## ZnS₁₋ₓSeₓ (x = 0.6875)/InAs₀.₅P₀.₂₅Sb₀.₂₅ grown on InP(001)
ML-HSE06 with spin–orbit coupling results
remark: this method failed a lab check
barrier height for electrons going from ZnS₀.₃₁₂₅Se₀.₆₈₇₅ to InAs₀.₅P₀.₂₅Sb₀.₂₅: -0.56 eV

## Zn0.4375Cd0.5625Se/Al0.4375Ga0.5625As0.8125P0.1875 on Ge(110)
ML-HSE06 with spin–orbit coupling results
remark: this method failed a lab check
barrier height for electrons going from Zn₀.₄₃₇₅Cd₀.₅₆₂₅Se to Al₀.₄₃₇₅Ga₀.₅₆₂₅As₀.₈₁₂₅P₀.₁₈₇₅: 0.75 eV

## Zn0.4375Cd0.125Mg0.4375S0.125Se0.8125Te0.0625/In0.125Al0.75Ga0.125As0.1875Sb0.8125 on GaSb(110)
ML-HSE06 with spin–orbit coupling results
remark: this method failed a lab check
barrier height for electrons going from Zn₀.₄₃₇₅Cd₀.₁₂₅Mg₀.₄₃₇₅S₀.₁₂₅Se₀.₈₁₂₅Te₀.₀₆₂₅ to In₀.₁₂₅Al₀.₇₅Ga₀.₁₂₅As₀.₁₈₇₅Sb₀.₈₁₂₅: 0.81 eV

## In0.75Al0.25P0.8125Sb0.1875/In0.5Al0.25Ga0.25As on InP(110)
ML-HSE06 with spin–orbit coupling results
remark: this method failed a lab check
barrier height for electrons going from In₀.₇₅Al₀.₂₅P₀.₈₁₂₅Sb₀.₁₈₇₅ to In₀.₅Al₀.₂₅Ga₀.₂₅As: -0.30 eV

## InₓGa₁₋ₓP (x = 0.625)/InₓAl₁₋ₓAs (x = 0.25) grown on GaAs(110)
ML-HSE06 with spin–orbit coupling results
remark: this method failed a lab check
barrier height for electrons going from In₀.₆₂₅Ga₀.₃₇₅P to In₀.₂₅Al₀.₇₅As: 0.04 eV

## AlAs/In₀.₃₁₂₅Ga₀.₆₈₇₅As₀.₈₇₅P₀.₁₂₅ grown on InP(001)
ML-HSE06 with spin–orbit coupling results
remark: this method failed a lab check
barrier height for electrons going from AlAs to In₀.₃₁₂₅Ga₀.₆₈₇₅As₀.₈₇₅P₀.₁₂₅: -0.51 eV

## In0.1875Al0.8125Sb/AlAs0.375Sb0.625 on GaSb(001)
ML-HSE06 with spin–orbit coupling results
remark: this method failed a lab check
barrier height for electrons going from In₀.₁₈₇₅Al₀.₈₁₂₅Sb to AlAs₀.₃₇₅Sb₀.₆₂₅: -0.25 eV

## Ge/Al₀.₅Ga₀.₅As₀.₆₈₇₅P₀.₃₁₂₅ grown on GaAs(001)
ML-HSE06 with spin–orbit coupling results
remark: this method failed a lab check
barrier height for electrons going from Ge to Al₀.₅Ga₀.₅As₀.₆₈₇₅P₀.₃₁₂₅: 0.12 eV

## In₀.₁₂₅Ga₀.₈₇₅As₀.₈₁₂₅Sb₀.₁₈₇₅/AlAs₁₋ₓPₓ (x = 0.25) grown on GaAs(001)
ML-HSE06 with spin–orbit coupling results
remark: this method failed a lab check
barrier height for electrons going from In₀.₁₂₅Ga₀.₈₇₅As₀.₈₁₂₅Sb₀.₁₈₇₅ to AlAs₀.₇₅P₀.₂₅: 0.08 eV

## In0.875Ga0.125As/Al0.5Ga0.5As0.5625P0.4375 on In0.25Ga0.75As(001)
ML-HSE06 with spin–orbit coupling results
remark: this method failed a lab check
barrier height for electrons going from In₀.₈₇₅Ga₀.₁₂₅As to Al₀.₅Ga₀.₅As₀.₅₆₂₅P₀.₄₃₇₅: 0.74 eV

## Al₀.₃₁₂₅Ga₀.₆₈₇₅As₀.₄₃₇₅P₀.₅₆₂₅/Al₀.₁₈₇₅Ga₀.₈₁₂₅P₀.₅Sb₀.₅ grown on GaAs(001)
ML-HSE06 with spin–orbit coupling results
remark: this method failed a lab check
barrier height for electrons going from Al₀.₃₁₂₅Ga₀.₆₈₇₅As₀.₄₃₇₅P₀.₅₆₂₅ to Al₀.₁₈₇₅Ga₀.₈₁₂₅P₀.₅Sb₀.₅: 0.12 eV

## Si0.78125Ge0.21875/Ge on Ge(110)
ML-HSE06 with spin–orbit coupling results
remark: this method failed a lab check
barrier height for electrons going from Si₀.₇₈₁₂₅Ge₀.₂₁₈₇₅ to Ge: 0.33 eV

## InₓAl₁₋ₓP (x = 0.625)/In₀.₄₃₇₅Al₀.₅₆₂₅As₀.₉₃₇₅P₀.₀₆₂₅ grown on Si₀.₅Ge₀.₅(001)
ML-HSE06 with spin–orbit coupling results
remark: this method failed a lab check
barrier height for electrons going from In₀.₆₂₅Al₀.₃₇₅P to In₀.₄₃₇₅Al₀.₅₆₂₅As₀.₉₃₇₅P₀.₀₆₂₅: -0.04 eV

## AlAs0.375P0.625/Si0.5625Ge0.34375Sn0.09375 on GaAs0.8125P0.1875(001)
ML-HSE06 with spin–orbit coupling results
remark: this method failed a lab check
barrier height for electrons going from AlAs₀.₃₇₅P₀.₆₂₅ to Si₀.₅₆₂₅Ge₀.₃₄₃₇₅Sn₀.₀₉₃₇₅: 0.15 eV

## MgSe/GaP grown on GaSb(001)
ML-HSE06 with spin–orbit coupling results
remark: this method failed a lab check
barrier height for electrons going from MgSe to GaP: -0.88 eV

## In₀.₄₃₇₅Al₀.₅₆₂₅As₀.₈₁₂₅Sb₀.₁₈₇₅/AlₓGa₁₋ₓSb (x = 0.3125) grown on GaSb(001)
ML-HSE06 with spin–orbit coupling results
remark: this method failed a lab check
barrier height for electrons going from In₀.₄₃₇₅Al₀.₅₆₂₅As₀.₈₁₂₅Sb₀.₁₈₇₅ to Al₀.₃₁₂₅Ga₀.₆₈₇₅Sb: 0.49 eV

## InAs/In0.5625Ga0.4375P on Al0.9375Ga0.0625Sb(001)
ML-HSE06 with spin–orbit coupling results
remark: this method failed a lab check
barrier height for electrons going from InAs to In₀.₅₆₂₅Ga₀.₄₃₇₅P: 0.46 eV

## InSb/InₓGa₁₋ₓSb (x = 0.875) grown on InSb(110)
ML-HSE06 with spin–orbit coupling results
remark: this method failed a lab check
barrier height for electrons going from InSb to In₀.₈₇₅Ga₀.₁₂₅Sb: -0.10 eV

## InₓGa₁₋ₓAs (x = 0.625)/In₀.₅₆₂₅Ga₀.₄₃₇₅As₀.₃₁₂₅P₀.₆₈₇₅ grown on AlAs₀.₅₆₂₅P₀.₄₃₇₅(001)
ML-HSE06 with spin–orbit coupling results
remark: this method failed a lab check
barrier height for electrons going from In₀.₆₂₅Ga₀.₃₇₅As to In₀.₅₆₂₅Ga₀.₄₃₇₅As₀.₃₁₂₅P₀.₆₈₇₅: 0.42 eV

## Al0.9375Ga0.0625As0.0625Sb0.9375/Al0.5Ga0.5As0.1875Sb0.8125 on GaSb(001)
ML-HSE06 with spin–orbit coupling results
remark: this method failed a lab check
barrier height for electrons going from Al₀.₉₃₇₅Ga₀.₀₆₂₅As₀.₀₆₂₅Sb₀.₉₃₇₅ to Al₀.₅Ga₀.₅As₀.₁₈₇₅Sb₀.₈₁₂₅: -0.17 eV

## InₓGa₁₋ₓAs (x = 0.375)/AlSb grown on InAs(001)
ML-HSE06 with spin–orbit coupling results
remark: this method failed a lab check
barrier height for electrons going from In₀.₃₇₅Ga₀.₆₂₅As to AlSb: 1.28 eV

## In0.1875Ga0.8125As0.3125P0.6875/In0.4375Al0.1875Ga0.375As on GaP(001)
ML-HSE06 with spin–orbit coupling results
remark: this method failed a lab check
barrier height for electrons going from In₀.₁₈₇₅Ga₀.₈₁₂₅As₀.₃₁₂₅P₀.₆₈₇₅ to In₀.₄₃₇₅Al₀.₁₈₇₅Ga₀.₃₇₅As: -0.38 eV

## In0.4375Al0.5625As/In0.125Al0.25Ga0.625As0.125Sb0.875 on GaAs(001)
ML-HSE06 with spin–orbit coupling results
remark: this method failed a lab check
barrier height for electrons going from In₀.₄₃₇₅Al₀.₅₆₂₅As to In₀.₁₂₅Al₀.₂₅Ga₀.₆₂₅As₀.₁₂₅Sb₀.₈₇₅: -0.01 eV

## InAs/GaP0.5625Sb0.4375 on MgS(001)
ML-HSE06 with spin–orbit coupling results
remark: this method failed a lab check
barrier height for electrons going from InAs to GaP₀.₅₆₂₅Sb₀.₄₃₇₅: 0.88 eV